A fitted model's guesses for possibly hypothetical materials.

We ran ML-r2SCAN meta-GGA on Ga4TiHfCa2O12 in R-3 and found that its hole mass (in the ab plane) is 4.2 m_e.

We ran ML-r2SCAN meta-GGA on SrTa2 in Imma and found that its reflectance (650 nm) is 52.9 %.